These calculated values have been blurred a little, so none is exact.

Property: hole barrier from BiTeI into GaTe; system: the 2D heterostructure GaTe/BiTeI (remark: this method failed a lab check: barrier for holes); approximate r2SCAN+rVV10 with HSE06 band edges value: -0.6 eV.
Approximate r2SCAN+rVV10 with HSE06 band edges hole barrier from GeSe into BiI3 for the 2D heterostructure BiI3/GeSe (remark: this method failed a lab check: barrier for holes): 1.6 eV.
The approximate HSE06 + spin-orbit coupling number for the hole barrier from CdS into Cd0.25Mg0.75S0.75Te0.25 of CdS/Cd0.25Mg0.75S0.75Te0.25 on InP(001) is -0.43 eV.
Note that the approximate r2SCAN three-dimensional diffusion barrier (upper limit) for In_i diffusion in rhombohedral lithium tantalate (charge state +3) is about 4.15 eV.
According to approximate r2SCAN (VASP, relaxed), the electron SBH shift for boron incorporated on the silicon site surrounded by 1 Ni, 2 Ge and 2 Si (plane 2, site 4) in sample 4 of Si0.5Ge0.5 contacted with amorphous Ni0.50(Si,Ge)0.50 equals about 0.37 eV.
According to approximate r2SCAN+rVV10, the W_sep for orthorhombic RuB2(100) deposited on Chevrel-phase Mo3Te4(01-12) equals about 1.14 J m-2.
Approximate HSE06 + spin-orbit coupling hole barrier from Cd0.75Mg0.25S into Zn0.1875Mg0.8125S0.625Te0.375 for the Mg0.25Cd0.75S/Zn0.1875Mg0.8125S0.625Te0.375 heterojunction on InP(001): about -0.9 eV.
Method: approximate r2SCAN; property: most negative segregation energy; structure: Te in Pt at 450 K; value: -1.19 eV.
In the case of a phosphorus–nitrogen defect pair (P_N–N_i) in gallium(III) nitride (GaN), the (+/0) level relative to the valence band maximum from approximate r2SCAN is about 1.24 eV.
For an a-Si0.6Pr0.4O1.8 gate dielectric on GaN (remark: a learned potential made the glass; this method failed a lab check: barrier for electrons; 4f levels left out), approximate r2SCAN with hybrid band edges gives the electron barrier from GaN into Si0.6Pr0.4O1.8 as 2.89 eV.
For La migration by the interstitial mechanism in YF3 (Pnma, orthorhombic, charge +3) (remark: In r2SCAN a form with the displaced host atom further from the guest, or the host further rearranged, lies up to 0.4 eV below the lowest compact form), approximate r2SCAN gives the three-dimensional diffusion barrier (upper limit) as 2.13 eV.
At the approximate r2SCAN level, the dopant energy at the interface relative to that in bulk In0.5Ga0.5As for Bi in place of As at the interface of In0.5Al0.5As on In0.5Ga0.5As(001) (1.44×10¹⁴ per cm²) is -0.06 eV.
The approximate LDA (Quantum ESPRESSO, on a learned potential's structure, mesh ang: 31) data give the mean segregation energy ΔE_seg per point defect for Mo Σ3(112) with S_i at GB site 1 as about -0.71 eV.
